| Compound | Symmetry | Method | Static dielectric constant |
|---|---|---|---|
| cubic Sr2CoSeO6 | No. 225 | ML-r²SCAN+U and HSE06 | 15.7 |